Cu(HSO4)2 (copper(II) hydrogen sulfate) in C2, #5; ML-r²SCAN+U; ΔE_f: -1.30 eV per atom